ML-HSE06 hybrid DFT predicts that the (001) surface of SmAlSF₄ (space group Pm, monoclinic) (from the bulk band edges) (remark: 4f levels left out) has a VBM depth below vacuum of 7.73 eV.

ML-r2SCAN meta-GGA gives Mg₃Ga₄Al₇ (space group C2/m, monoclinic) a formation energy of -0.01 eV per atom.

ML-HSE06 hybrid DFT gives C on Mo's site in MoO2Cl2 (space group Cmc21) (remark: further charges may be stable) a trap level E_t − E_v (0/+) of 1.25 eV.

an ML model of an optimally tuned hybrid gives Sc₂Ge₄O₁₁ (space group C2/c, monoclinic) a predicted bandgap of 6.89 eV.

ML-r²SCAN with HSE06 band edges gives antisite Ba on the Te sublattice in Sr₂BaTeO₆ (space group C2/m, monoclinic) (remark: further charges may be stable) a trap level E_t − E_v (−/0) of 1.40 eV.

ML-r2SCAN meta-GGA predicts that the (11-20) surface of Ga(ClO3)3 (space group P63) has a surface energy of 0.24 J m⁻².

ML-r2SCAN meta-GGA predicts that SrAg₂Rh (space group Cmcm, orthorhombic) has an incompressibility of 70 GPa.

ML-r²SCAN with HSE06 band edges predicts that NbGa3 on ZnO(10-10) (remark: this method failed a lab check) has a Schottky barrier height for electrons of -0.16 eV.

ML-r²SCAN+rVV10 gives C₁₀H₂₁F₂V₃OPt (space group P1̄, triclinic) a hole eff. mass of 16.7 m₀.

ML-r²SCAN+rVV10 with HSE06 band edges gives N on Te's site in SnTe (space group Pnma) (remark: further charges may be stable) a trap level E_t − E_v (−/0) of 0.00 eV.

ML-r²SCAN+rVV10 with HSE06 band edges gives the hexagonal YSi₂(101̄1)/monoclinic MgV₂O₆(001) contact (remark: this method failed a lab check) a Schottky barrier height for electrons of 0.53 eV.

ML-r2SCAN meta-GGA predicts that glassy AlScNbSiOx (Al:Sc:Nb:Si = 39:31:16:14) (remark: a learned potential made the glass) has a ΔE_form of -3.19 eV per atom.

ML-HSE06+SOC predicts that the Al₀.₂₅Ga₀.₇₅As₀.₈₇₅P₀.₁₂₅/GaAs heterojunction, (001) orientation, at the in-plane lattice constant of AlAs (remark: this method failed a lab check) has a CBO (GaAs relative to Al₀.₂₅Ga₀.₇₅As₀.₈₇₅P₀.₁₂₅) of -0.24 eV.

ML-r²SCAN with HSE06's shift predicts that glassy SiBSrAlOx (Si:B:Sr:Al = 66:25:6:3) (remark: a learned potential made the glass; this method failed a lab check) has a predicted optical band gap E_g from the Tauc plot of 7.43 eV.

ML-HSE06 hybrid DFT predicts that BiCr2PbO8 (space group Cmmm) has a predicted bandgap of 0.00 eV.

ML-r²SCAN with HSE06 band edges predicts that a film of V₃Pd on BAs(110) (remark: this method failed a lab check) has a Schottky barrier height for electrons of 1.31 eV.